At the ML-DFT-r2SCAN level, Mn8Ni7Ag (C2/m, #12) shows a longitudinal sound velocity of 5.58 km s⁻¹.
According to ML-r2SCAN+rVV10, amorphous Si25S42Al16Se17 (remark: a learned potential made the glass) has a mean coordination number ⟨r⟩ of 3.2.